Approximate values: calculated results with some random noise added.

The valence band discontinuity ΔE$_{v}$ (positive if higher in WSe$_{2}$) for InSe/WSe$_{2}$ bilayer (remark: this method failed a lab check: barrier for holes), according to approximate r²SCAN+rVV10 with HSE06 band edges, is about 1.05 eV.
In the case of Bi$_{2}$Te$_{2}$S/PdS$_{2}$ bilayer (remark: this method failed a lab check: barrier for holes), the valence band discontinuity ΔE$_{v}$ (positive if higher in PdS$_{2}$) from approximate r²SCAN+rVV10 with HSE06 band edges is -0.37 eV.
For the valence band discontinuity ΔE$_{v}$ (positive if higher in HfS$_{2}$) for SnO/HfS$_{2}$ bilayer (remark: this method failed a lab check: barrier for holes), the approximate r²SCAN+rVV10 with HSE06 band edges value is -0.52 eV.
The short answer is that the approximate r²SCAN+rVV10 with HSE06 band edges valence band discontinuity ΔE$_{v}$ (positive if higher in MoTe$_{2}$) for In2Se3-oct on MoTe2 (remark: unreliable, as it has next to no gap; this method failed a lab check: barrier for holes) is 1.08 eV.
Method: approximate r²SCAN+rVV10 with HSE06 band edges; property: valence band discontinuity ΔE$_{v}$ (positive if higher in MgAl$_{2}$Se$_{4}$); structure: BiBrTe on MgAl2Se4 (remark: this method failed a lab check: barrier for holes); value: 0.45 eV.
